crystal, space group, method, formation energy with spin-orbit coupling [eV/atom]
BaMnTeO6, R-3, ML-r2SCAN meta-GGA, -2.02
orthorhombic ScZnTlS3, #63, ML-r2SCAN meta-GGA, -1.33
FrNa(NO3)2, C2/m, ML-r2SCAN meta-GGA, -1.01
monoclinic HfV2Se4Al2, #6, ML-r²SCAN+rVV10, -0.96